Surrogate-model predictions for materials that may not exist

Compound & Functional & Result \\
\hline
SrSnO3(001) covered by Ru(0001) & ML-r2SCAN+rVV10 with HSE06 band edges & Schottky barrier to the conduction band 0.33 eV \\
Rh2Si on top of CdZnTe2(001) & ML-DFT (r2SCAN) & interface energy per unit area 1.15 J/m^2 \\